a film of tetragonal NbAs(001) on HfO2(010) [Pbca], coincidence cell 2 was studied in ML-r²SCAN+rVV10 (remark: this method failed a lab check), where its work of separation equals 2.80 J/m2. Within ML-r²SCAN+rVV10, a film of monoclinic ZrTe3(001) on tetragonal CuMnAs(001) (remark: this method failed a lab check) is found to have a work of separation of 1.51 J/m2. a film of monoclinic AlNbO4(001) on cubic SrTiO3(110) was studied in ML-r²SCAN+rVV10 (remark: this method failed a lab check), where its work of separation equals 1.25 J/m2. Within ML-r²SCAN+rVV10, Pnma PtGe(001) on P63/mmc LaSeF(10-10) (remark: this method failed a lab check) is found to have a work of separation of 0.62 J/m2. Within ML-r²SCAN+rVV10, C2/c Nb2O5(111) on Pnma P2O5(100) (remark: this method failed a lab check) is found to have a work of separation of 0.36 J/m2. Pm-3m ScF3(100) on P2/c MgWO4(110) was studied in ML-r²SCAN+rVV10 (remark: this method failed a lab check), where its work of separation equals 1.12 J/m2. Within ML-r²SCAN+rVV10, a film of ε-Ni3N(10-11) on hexagonal MgTe(10-10) (remark: this method failed a lab check) is found to have a work of separation of 1.86 J/m2. Within ML-r²SCAN+rVV10, F-43m AlAs(110) on I-42d CuAlS2(101) (remark: this method failed a lab check) is found to have a work of separation of 0.87 J/m2.